a ScAu contact on H-terminated diamond(001) was studied in ML-r2SCAN with HSE06 band edges (remark: this method failed a lab check), where its φBn equals 4.5 eV.
a NiB contact on Si(111), with Al segregated at the interface was studied in ML-r2SCAN with HSE06 band edges (remark: this method failed a lab check), where its φBn equals 0.6 eV.
Within ML-r2SCAN with HSE06 band edges, a Cu contact on Ge(110) (remark: this method failed a lab check) is found to have a φBn of 0.5 eV.
Within ML-r2SCAN with HSE06 band edges, an YGe contact on GaN(000-1) (remark: this method failed a lab check) is found to have a φBn of 0.7 eV.
Within ML-r2SCAN with HSE06 band edges, PdH on AlP(110) (remark: this method failed a lab check) is found to have a φBn of 0.8 eV.
a La2Ni3 contact on F-terminated diamond(110) was studied in ML-r2SCAN with HSE06 band edges (remark: this method failed a lab check), where its φBn equals 0.6 eV.
a WB contact on ZnO(0001) was studied in ML-r2SCAN with HSE06 band edges (remark: this method failed a lab check), where its φBn equals -0.2 eV.
a Hf2Ga contact on BP(110) was studied in ML-r2SCAN with HSE06 band edges (remark: this method failed a lab check), where its φBn equals 1.2 eV.
V3Rh on In2AsP(001) was studied in ML-r2SCAN with HSE06 band edges (remark: this method failed a lab check), where its φBn equals 0.0 eV.
Within ML-r2SCAN with HSE06 band edges, a Hf2Cu contact on AlN(0001) (remark: this method failed a lab check) is found to have a φBn of 2.9 eV.
Within ML-r2SCAN with HSE06 band edges, Gd5Si3 on GaN(000-1) (remark: this method failed a lab check; 4f levels left out) is found to have a φBn of 0.7 eV.
Within ML-r2SCAN with HSE06 band edges, a Ti5Si3 contact on β-Ga2O3(-201) (remark: this method failed a lab check) is found to have a φBn of -0.2 eV.